- non-crystalline Bi$_{20}$As$_{20}$S$_{60}$: ML-DFT (r2SCAN) (remark: a learned potential made the glass) static dielectric constant 15
- amorphous Fe57B21Na18Sr4 oxide: ML-DFT (r2SCAN) (remark: a learned potential made the glass) static dielectric constant 10
- non-crystalline 58.4ZrO$_2$-12.4La$_2$O$_3$-22.5HfO$_2$-6.7TiO$_2$ (mol%): ML-DFT (r2SCAN) (remark: a learned potential made the glass) static dielectric constant 23
- non-crystalline 37.7TiO$_2$-34.6HfO$_2$-23ZrO$_2$-4.7Al$_2$O$_3$ (mol%): ML-DFT (r2SCAN) (remark: a learned potential made the glass) static dielectric constant 22
- non-crystalline 66.2ZrO$_2$-27.4Nb$_2$O$_5$-6.4BaO (mol%): ML-DFT (r2SCAN) (remark: a learned potential made the glass) static dielectric constant 23
- non-crystalline Ge$_{17}$Sn$_8$Se$_{75}$: ML-DFT (r2SCAN) (remark: a learned potential made the glass) static dielectric constant 9
- amorphous La52Ti41Y7 oxide: ML-DFT (r2SCAN) (remark: a learned potential made the glass) static dielectric constant 24
- amorphous C70Zr16B14 oxynitride with 16% N: ML-DFT (r2SCAN) (remark: a learned potential made the glass) static dielectric constant 8